Estimates, from a fitted model

# ML-estimated band gap [electron volts]; ML-estimated elastic modulus E [GPa]
Mg₃Sb₀.₉₉Bi₁.₀₁: 0.16 39.6
SrSnAg₂Se₄: 1.23 36.9
Pb₂Sc₀.₃Nb₁.₇O₆: 3.41 105
Cu₁.₅₆Ba₀.₄₄PHO₅: 3.01 97
Na₃MoS₄Br: 2.65 23.7
Ca₃Br₃N: 3.35 60
Ba₀.₃₈Sr₀.₆₂ZrO₃: 5.17 228
AgZn₀.₀₅Hg₀.₉₅TaS₄ (Pc): 1.68 41.8
RbHf₁.₇Zr₀.₃Se₆ (Immm): 1.26 39.2
BaI5O15Cl: 3.73 35.2
NaN₂.₁C₀.₉: 4.61 34.5
Tl₂In₁.₉Cr₀.₁SeS₃: 2.11 35.4
LuS₀.₉₆O₀.₀₄Br: 3.80 44.0
KCe₂CuSe₄: 1.56 52
Ba₀.₉₅Sr₀.₀₅S (Fm3̄m): 3.76 66
Zn5Te3S2: 2.40 73
GaMg₂NaO₄: 5.08 132
Na₀.₉₅Cu₀.₀₅ScSi₂O₆: 3.84 164
GdN(VO₄)₂: 2.83 73
F₂ (P6₃/mmc): 6.33 8.7
In₀.₈₇Al₀.₁₃P: 1.68 88
Co2.9In0.1O4: 1.46 202
Sr₃N₂: 0.99 69
CsBaSiO3F: 6.55 61
ScAlCu₂S₄: 2.44 80
Ti₀.₇₆Cd₀.₂₄O₂ (P4₂/nmc): 3.13 172
AgZn₂GaTe₃.₆P₀.₄: 1.30 56
Sc₅O₈: 6.03 234
NaBi(PS3)2: 2.00 34.0
Li₀.₁Cu₀.₉Cd₂InSe₄ (F4̄3m): 1.19 47.2
Tb₄SnSe₇: 1.46 82
GePr₂Ga₂O₈ (Pbcn): 4.64 147